Surrogate-model predictions

[ML-predicted r2SCAN+rVV10] SrAg5(11-21) with an iron monoboride (001) overlayer: work of separation = 2.08 J/m²
[ML-predicted r2SCAN+rVV10] MgAl2C2(0001) with a Ba2NF(10-14) overlayer: work of separation = 0.91 J/m²
[ML-predicted r2SCAN+rVV10] Im-3m Nb(111) on I4/mcm Mo2B(001): work of separation = 4.75 J/m²
[ML-predicted r2SCAN+rVV10] technetium(10-10) with a B13C2(01-15) overlayer: work of separation = 4.78 J/m²